Estimates, from a fitted model

# ML-estimated Debye temperature [K]; ML-estimated volume per atom [Å³]; ML-estimated formation enthalpy [eV/atom]
EuSn₀.₁₅Ga₂.₈₅Cu | 272 19.5 -0.48
LiNi₂Ge | 354 11.3 -0.40
ScAlP₂ | 440 20 -1.16
BMnNiO4 | 545 9.5 -2.06
Mg0.53Zn0.47O | 568 11.0 -2.48
dysprosium trihydride | 428 9.6 -0.63
Bi₂Mo₅As (I4/mcm) | 257 18.1 0.04
SnFe₃N | 365 11.8 -0.10
GdFe₄Sb₁₂ | 297 22 -0.22
Na₁₀CaSi₁₂ (I4̄3m) | 344 24 -0.13
SmTa₃P₃Ru₃ | 327 15.6 -0.86
Rb₄Ti₅O₁₂ | 376 15.5 -2.99
W₃Sb | 274 16.6 0.24
Na₂Co₂Sb₂O | 237 18.9 -0.67
Fe2.43Ni1.57 | 372 11.8 -0.03
NdFe4Ge12 | 380 16.1 -0.20
CrCuSb₂ | 260 19.9 -0.09
Au₃Ga | 141 16.5 -0.12
Re₂Ge₃Ru₃ (I4/mcm) | 330 14.2 -0.18
CaCu₂SnS₄ | 264 22 -0.90
ZrPd2Al0.75Ge0.25 | 201 16.3 -0.83
HfDySb | 217 25 -0.87
Cl₀.₈₅CoSb₀.₉Bi₀.₁ | 296 19.3 -0.53
AlCdCu₂ | 287 14.5 -0.11
Ba0.54Sr0.46Pb3 | 128 32 -0.45
LiH₂ (I4/mmm) | 720 8.0 -0.28
Rh₁.₀₈Ge₀.₉₅In₀.₀₅ | 346 15.0 -0.55
NbNi2Sb | 227 14.6 -0.38
Dy5(SnAs)2 | 246 26 -1.16
HfFe₂Sn (Fm3̄m) | 378 15.0 -0.30
Ba₂Cu₂Sr(SeO)₂ | 247 21 -1.99
LuSi₂Pd₅ | 279 15.3 -0.89